Surrogate-model predictions

formula & method & interfacial work of separation [J m⁻²] \\
\hline
R-3c AlF3(01-12) on R-3c Ga2O3(10-11) & estimated r2SCAN+rVV10 & 1.04 \\